Machine-learning estimates, not calculations

At the ML-predicted HSE06 level, a Mn–N defect pair (Mnᵢ–Nᵢ) in m-ZrO₂ shows a binding energy Eb for Mnᵢ (q = +2) + Nᵢ (q = -1) → (Mnᵢ-Nᵢ) (q = +1) (> 0 is attractive) of 1.47 eV. According to estimated HSE06, an Ag–F defect pair (Ag_In–Fᵢ) in InGaZnO₄ in P2/m (ordered alloy phase) has a binding energy Eb for Ag_In (q = -2) + Fᵢ (q = -1) → (Ag_In-Fᵢ) (q = -3) (> 0 is attractive) of -0.44 eV. According to surrogate HSE06, a Ca–N defect pair (Ca_Ga–Nᵢ) in wurtzite GaN has a binding energy Eb for Ca_Ga (q = 0) + Nᵢ (q = +2) → (Ca_Ga-Nᵢ) (q = +2) (> 0 is attractive) of 1.92 eV. At the ML-estimated HSE06 level, a Sb–Na defect pair (Sb_C–Naᵢ) in 3C-SiC shows a binding energy Eb for neutral defects (> 0 is attractive) of -0.18 eV.